Values estimated by a neural network for materials that may not exist (not first-principles results).

## MgSe (No. 186), vacant selenium site
ML-DD-RSH-CAM results
remark: further charges may be stable
(−/0) defect level above the top of the valence band: 4.45 eV

## Fm-3m TiN(100) on P21212 As2SO6(001)
ML-r2SCAN+rVV10 with HSE06 band edges results
remark: this method failed a lab check
n-SBH: 1.61 eV

## ordered GaAg3Sn0.75Ge0.25O5 (No. 13)
ML-r2SCAN+rVV10 results
K_0: 144 GPa

## interface between SrGe and Cd2SeTe (110)
ML-r2SCAN results
interface energy per unit area: -1.14 J m-2

## a-B–Al–Si–O–N (30.2 at.% B, 11.4 at.% Al, 2.2 at.% Si, 34.8 at.% O and 21.3 at.% N)
ML-r2SCAN with HSE06's shift results
remark: a learned potential made the glass; this method failed a lab check
estimated Tauc optical gap: 5.19 eV

## Mn2O6W(100) surface (No. 136), from the bulk band edges
ML-r2SCAN+U results
IP: 7.07 eV

## AgMg (110) on top of ZrO2 (001) (tetragonal zirconia structure)
ML-r2SCAN+rVV10 results
remark: this method failed a lab check
W_sep: 1.14 J m-2

## AlAu3Mg2 (No. 65)
ML-r2SCAN results
estimated VBM–CBM gap: 0.00 eV

## film of AgAlTe2 (101) on Hf2Te (001)
ML-r2SCAN+rVV10 results
remark: this method failed a lab check
W_sep: 0.82 J m-2

## Rh (001) on top of TiSi-ended Ti5Si3 (10−11) (Mn5Si3 structure)
ML-r2SCAN+rVV10 results
remark: this method failed a lab check
W_sep: 5.32 J m-2

## AlCu2Ta(001) surface (No. 59)
an ML model of the study of adsorption in HSE06 (starting from r2SCAN's structures) results
oxygen adsorption energy calculated with the HSE06 hybrid functional: -1.19 eV

## AgAs2GaK2 (No. 72), evaluated at temperature T = 300 K
ML-r2SCAN+rVV10 results
isotope-pure lattice thermal conductivity (LTC): 1.13 W/(m K)